Surrogate-model predictions

ML-r2SCAN+rVV10 run on SrMg2As2(10-11) (P-3m1) covered by Na3P(0001) (P63/mmc) finished: work of separation W_sep = 0.7 J/m²
ML-r2SCAN+rVV10 run on TaNi2(001) (I4/mmm) covered by PdSi(111) (Pnma) finished: work of separation W_sep = 4.04 J/m²
ML-r2SCAN+rVV10 run on ScTe(10-11) (P63/mmc) covered by W(110) (Im-3m) finished: work of separation W_sep = 2.81 J/m²
ML-r2SCAN+rVV10 run on NiAl(111) (Pm-3m) covered by Ti2AlN(0001) (P63/mmc) finished: work of separation W_sep = 4.5 J/m²
ML-r2SCAN+rVV10 run on Pm-3m YPt3(110) on I4/mcm W5Si3(110) finished: work of separation W_sep = 4.65 J/m²
ML-r2SCAN+rVV10 run on MgRh2O4(110) (Fd-3m) covered by AlInAs2(100) (P-4m2) [zincblende (110)] finished: work of separation W_sep = 2.9 J/m²
ML-r2SCAN+rVV10 run on P4/nmm ZrS(001) on Fm-3m SrF2(111) (remark: this method failed a lab check: work of separation) finished: work of separation W_sep = 0.58 J/m²
ML-r2SCAN+rVV10 run on Pm-3m TmMg(110) on Fd-3m LuIr2(110) finished: work of separation W_sep = 3.99 J/m²
ML-r2SCAN+rVV10 run on V3Si(100) (Pm-3n) covered by ZrC(100) (Fm-3m) finished: work of separation W_sep = 3.41 J/m²
ML-r2SCAN+rVV10 run on Fm-3m HfC(100) on R-3m Bi(01-12) finished: work of separation W_sep = 1.34 J/m²
ML-r2SCAN+rVV10 run on Sb(0001)/TaSi2(0001) interface (remark: this method has passed no lab check, and failed one on pairs that react) finished: work of separation W_sep = 1.22 J/m²
ML-r2SCAN+rVV10 run on NiCl2(0001) (R-3m) covered by La2O3(01-11) (P-3m1) finished: work of separation W_sep = 0.38 J/m²
ML-r2SCAN+rVV10 run on Pt(111)/YB6(111) interface (remark: this method has passed no lab check, and failed one on pairs that react) finished: work of separation W_sep = 3.56 J/m²
ML-r2SCAN+rVV10 run on ZrC(100) (Fm-3m) covered by Rh(110) (Fm-3m) finished: work of separation W_sep = 3.34 J/m²
ML-r2SCAN+rVV10 run on DyH2(110) (Fm-3m) covered by W5Si3(101) (I4/mcm) finished: work of separation W_sep = 2.74 J/m²
ML-r2SCAN+rVV10 run on BaO2(001) (I4/mmm) covered by LuMg(100) (Pm-3m) (remark: this method failed a lab check: work of separation) finished: work of separation W_sep = 7.93 J/m²
ML-r2SCAN+rVV10 run on HfMo2(100) (Fd-3m) covered by Zr3Si(100) (P42/n) finished: work of separation W_sep = 4.54 J/m²
ML-r2SCAN+rVV10 run on TmN(100) (Fm-3m) covered by MgH2(100) (P42/mnm) finished: work of separation W_sep = 0.7 J/m²
ML-r2SCAN+rVV10 run on Hf2N2S(0001) (P-3m1) covered by TiSi(001) (Pnma) (remark: this method failed a lab check: work of separation) finished: work of separation W_sep = 2.34 J/m²
ML-r2SCAN+rVV10 run on Ni(001)/ZnF2(110) interface (remark: this method failed a lab check: a work of adhesion's change between two substrates) finished: work of separation W_sep = 0.96 J/m²
ML-r2SCAN+rVV10 run on Ag2O3(110) (Fdd2) covered by ZnS(110) (F-43m) finished: work of separation W_sep = 1.57 J/m²
ML-r2SCAN+rVV10 run on Pm-3m HoHg(100) on Fm-3m ZrB12(100) finished: work of separation W_sep = 3.86 J/m²
ML-r2SCAN+rVV10 run on CaMoO4(001) (I41/a) covered by Nb(110) (Im-3m) (remark: this method failed a lab check: work of separation) finished: work of separation W_sep = 2.36 J/m²
ML-r2SCAN+rVV10 run on BiPO4(0001) (P3121) covered by ZrGe(001) (Pnma) (remark: this method failed a lab check: work of separation) finished: work of separation W_sep = 1.59 J/m²